Output of a DFT surrogate

We ran ML-r²SCAN on Sn4Pd3NiLa2 in P1, no. 1 and found that its bulk modulus B is 99 GPa.

We ran ML-r²SCAN+rVV10 with HSE06 band edges on the SnWO4(010)/BaS(100) interface and found that its valence band offset Ev(SnWO4) − Ev(BaS) is 0.0 eV.

We ran ML-r²SCAN+U on the interchange of one Ba atom and one Cu atom in Cu3Ba2O8 in C2/m, no. 12 (charge: 0) and found that its total energy change on exchanging the positions of two nearby atoms is 3.2 eV.

When the a-P0.5Si0.5O1.64N0.41/single-layer MoTe2 interface is calculated with ML-r²SCAN with hybrid band edges (remark: a learned potential made the glass; this method failed a lab check), the electron tunneling barrier is 2.3 eV.